ML-r2SCAN+rVV10 gives Tl8F4I3 (C2/m) a hole effective mass of 1.01 m_0.